Approximate values from a learned model for real and hypothetical materials (not calculations):

magnesium telluride–Hg0.375Cd0.625Se0.5625Te0.4375 heterointerface, coherently strained to (001)-oriented ZnTe | ML-HSE06 + spin-orbit coupling (remark: this method failed a lab check) | barrier height for electrons going from MgTe to Hg0.375Cd0.625Se0.5625Te0.4375: -1.58 eV
melt-quenched amorphous tellurium lanthanum oxynitride (La/(Te+La) = 0.25, N/(N+O) = 0.32) | an ML model of a learned potential | mass density: 5.06 g/cm^3
zinc sulfide (110) with a NbPt2 overlayer | ML-r²SCAN with HSE06 band edges (remark: this method failed a lab check) | Ec − EF at the interface: 1.49 eV
monoclinic Al6As4CdSiTe2 (C2/m), cadmium antisite on the aluminum site, growth conditions most conducive to defect formation | ML-r²SCAN with HSE06 band edges (remark: further charges may be stable) | formation energy with the Fermi level at midgap: 0.60 eV
Mg4TeSe2O (P-4m2), at 300 K | ML-r²SCAN+rVV10 | isotopically pure κph: 8.2 W/(m·K)
melt-quenched amorphous germanium hafnium oxynitride (Hf/(Ge+Hf) = 0.22, N/(N+O) = 0.35) | ML-r²SCAN+rVV10 (remark: a learned potential made the glass) | mass density: 5.68 g/cm^3
orthorhombic Be8Cd3S12Zn (Pcca) | ML-r²SCAN+rVV10 | predicted band gap Eg: 3.26 eV
potassium bromide (100) covered by titanium monosilicide (110) | ML-r²SCAN+rVV10 with HSE06 band edges (remark: this method failed a lab check) | Ec − EF at the interface: 1.67 eV
tetragonal BaCu2O2 (I41/amd), substitutional potassium impurity at the barium site | ML-r²SCAN with HSE06 band edges (remark: further charges may be stable) | charge-state transition level (0/1-) referenced to the VBM: 0.20 eV
a-ZrO2/Ba3Ta interface | ML-r²SCAN (remark: a learned potential made the glass) | unrelaxed work of separation: 2.97 J/m^2
amorphous Mg50Si28Ta22 oxide | an ML model of a learned potential | mass density: 4.29 g/cm^3
cubic gallium nitride (111)A on cadmium cyanamide (01-12) | ML-r²SCAN+rVV10 with HSE06 band edges | barrier height for holes going from GaN to CdCN2: -0.47 eV